# Values estimated by a neural network for known or invented materials

Formula & Space group & System & Theory & Remark & Result \\
\hline
Ag3 B1 O3 & R-3c, rhombohedral & point defect N$_\text{O}$ & ML-HSE06 & further charges may be stable & (+/0) level relative to the valence band maximum 0.08 eV \\
MgInGaGeN4 & Pc & - & ML-r2SCANh & - & ε(0) 9.5 \\
Fe2 Hg3 O6(01-12) slab & R-3c, rhombohedral & - & ML-r²SCAN & - & valence band maximum below the vacuum level 5.88 eV \\
strontium magnesium nitride Sr$_{2}$MgN$_{2}$ & I4/mmm, tetragonal & (110) slab, from the bulk band edges & ML-HSE06 & - & valence band maximum below the vacuum level 3.40 eV \\
ordered Al$_{0.2}$Ga$_{0.8}$Sb(310) slab & Cmc2$_{1}$, orthorhombic & - & ML-r²SCAN & - & E$_{surf}$ 0.54 J m⁻² \\
AgCuS(100) (Cmcm)/YOF(0001) (R-3m) & - & - & ML-r2SCAN+rVV10 & this method failed a lab check & work of separation 0.36 J m⁻² \\
lead oxide Pb$_{3}$O$_{4}$ & Pbam, orthorhombic & (021) slab & an ML model of the study of adsorption in HSE06+D4 (starting from r2SCAN's structures) & - & HSE06-D4 adsorption energy of H$_{2}$O -0.66 eV \\
cubic Dy$_{2}$O$_{3}$ & - & Dy vacancy diffusion, ion charge: 3, path: the easiest & ML-HSE06 on a learned potential's paths & - & migration barrier E$_{m}$ 2.52 eV \\
InSb$_{0.3125}$P$_{0.6875}$–InAs heterointerface on a (110) Al$_{0.375}$Ga$_{0.625}$Sb substrate & - & - & ML-HSE06 with spin–orbit coupling & this method failed a lab check & VBO (InP$_{0.6875}$Sb$_{0.3125}$ − InAs) 0.12 eV \\
Ag2 Cs1 Fe1 O8 V2 & P-3, trigonal & - & ML-HSE06 & - & electronic dielectric constant 4.27 \\
Hf3N4 & I-43d & O on N's site & ML-HSE06 & further charges may be stable & (+/0) level relative to the valence band maximum 1.91 eV \\
intermetallic Ti$_{3}$WZn$_{2}$ & P4/mmm, tetragonal & - & ML-r²SCAN & - & plasma frequency 3.51 eV \\
Ge1 Nb1 Sb1 & P4/nmm, tetragonal & neutral point defect V$_\text{Ge}$, Ge-rich & ML-r²SCAN & - & E$_{f}$ 1.86 eV \\
I1 K1 O6 Pb1(10-12) slab & P6$_{3}$22, hexagonal & from the bulk band edges & ML-r²SCAN & - & valence band maximum below the vacuum level 7.59 eV \\
calcium molybdenum oxide Ca$_{4}$MoO$_{8}$ & C2/m, monoclinic & - & ML-r2SCAN+U & - & hole effective mass 4.6 m₀ \\
Ge3 Li1 Te8 Y1 & Fdd2, orthorhombic & - & ML-r²SCAN & - & electronic part of the relative permittivity at the r²SCAN level 9.7 \\
bismuth palladium telluride BiPd$_{2}$Te$_{3}$ & P3m1, trigonal & - & ML-PBEsol with spin–orbit coupling & - & intrinsic resistivity at 300 K 38.8 micro-ohm cm \\
CsBeAs & P4/nmm & - & ML-r2SCAN+rVV10 & - & effective mass of electrons 0.44 m₀ \\
Al$_{0.6}$Hf$_{0.4}$O$_{1.7}$/Ga$_{2}$AsP heterojunction & - & - & ML-r2SCAN with hybrid band edges & a learned potential made the glass; this method failed a lab check & CBO (barrier for electrons) 1.94 eV \\
Ba$_{0.5}$Sr$_{0.5}$Zr$_{0.25}$Hf$_{0.75}$O$_{3}$–Sr$_{0.5}$Pb$_{0.5}$Sn$_{0.75}$Ge$_{0.25}$O$_{3}$ heterointerface on a (001) SrTiO$_{3}$ substrate & - & - & an ML model of a dielectric-dependent hybrid with spin–orbit coupling & this method failed a lab check & CBO (Sr$_{0.5}$Pb$_{0.5}$Sn$_{0.75}$Ge$_{0.25}$O$_{3}$ − Ba$_{0.5}$Sr$_{0.5}$Zr$_{0.25}$Hf$_{0.75}$O$_{3}$) -1.99 eV \\
YIn$_{3}$–SiGe(001) interface & - & - & ML-r²SCAN & - & interfacial energy 0.53 J m⁻² \\
amorphous Sb26Ge33Te41 & - & - & ML-r2SCAN+rVV10 & a learned potential made the glass & density 5.71 g/cc \\
Ba2 Br20 Ca3 Cs4 Rb6 & P-1, triclinic & at 300 K & ML-r²SCAN & - & κ$_{L}$ (isotopically pure) 0.297 W/m-K \\
titanium platinum aluminum silicide Ti$_{2}$Pt$_{3}$AlSi$_{3}$ & P3m1, trigonal & (0001) slab & ML-r²SCAN & - & DFT-r2SCAN COOH adsorption energy -1.38 eV \\